Approximate values from a learned model (not simulated directly)

When the (0001) surface plane of SrCuSi (P6$_3$/mmc) is calculated with ML-DFT (r2SCAN), the work function is 1.75 eV.
When amorphous In$_{22.9}$Ga$_{10.1}$Sn$_{5.8}$O$_{61.2}$ is calculated with ML-r2SCAN+rVV10 (remark: a learned potential made the glass), the Young's modulus is 114 GPa.
When TiFeNi$_5$IrPt$_2$ (P4/nmm) is calculated with ML-DFT (r2SCAN), the estimated band gap is 0.00 eV.
We ran ML-DFT (r2SCAN) on a Rh$_2$Si/diamond(111) Schottky junction and found that its interface energy is 3.69 J/m².